Machine-learning estimates, not calculations

{"compound": "cubic Fe(111)/face-centered cubic Th(100) interface", "method": "ML-r2SCAN+rVV10", "interface separation energy [J m⁻²]": 4.1}
{"compound": "cubic TmAu(111)/tetragonal V₈N(100) interface", "method": "ML-r2SCAN+rVV10", "interface separation energy [J m⁻²]": 3.3}
{"compound": "Hf(0001) bonded to V₂C(111) (ζ-Fe2N type)", "method": "ML-r2SCAN+rVV10", "remark": "this method has passed no lab check, and failed one on pairs that react", "work of interfacial separation per unit area [J m⁻²]": 4.2}
{"compound": "cubic HfN(100)/rhombohedral Y₆WO₁₂(011̄2) interface", "method": "ML-r2SCAN+rVV10", "remark": "this method failed a lab check: work of separation", "interface separation energy [J m⁻²]": 1.8}
{"compound": "orthorhombic Ti₃B₄(001)/cubic Lu₂Ti₂O₇(100) interface", "method": "ML-r2SCAN+rVV10", "remark": "this method failed a lab check: work of separation", "interface separation energy [J m⁻²]": 1.7}
{"compound": "Cmcm Zr3AlN(010) on Fm-3m PbSe(100)", "method": "ML-r2SCAN+rVV10", "remark": "this method failed a lab check: work of separation", "interface separation energy [J m⁻²]": 2.6}
{"compound": "monoclinic TaSb₂(001)/chalcopyrite CaGeN₂(110) interface", "method": "ML-r2SCAN+rVV10", "remark": "this method failed a lab check: work of separation", "interface separation energy [J m⁻²]": 2.4}
{"compound": "monoclinic MoO₂(101̄)/tetragonal TiSb₂(112) interface", "method": "ML-r2SCAN+rVV10", "interface separation energy [J m⁻²]": 1.6}
{"compound": "cubic GeTe(110)/cubic CsPbF₃(110) interface", "method": "ML-r2SCAN+rVV10", "interface separation energy [J m⁻²]": 0.3}
{"compound": "hexagonal Ho(101̄1)/B2 YbIn(110) interface", "method": "ML-r2SCAN+rVV10", "interface separation energy [J m⁻²]": 2.1}
{"compound": "monoclinic Pt₅Se₄(001)/cubic CsPbF₃(100) interface", "method": "ML-r2SCAN+rVV10", "remark": "this method failed a lab check: work of separation", "interface separation energy [J m⁻²]": 0.4}
{"compound": "hexagonal Tm(0001)/TiO₂(101) (P4₂/mnm) interface", "method": "ML-r2SCAN+rVV10", "remark": "this method failed a lab check: work of separation", "interface separation energy [J m⁻²]": 3.3}